Estimated by a model fitted to DFT

1. 2H-WSe2 [P63/mmc], Mn on W's site next to O on Se's site: ML-predicted HSE06 (remark: shallow levels aren't counted) trap level E_t − E_v (0/-1) 1.01 eV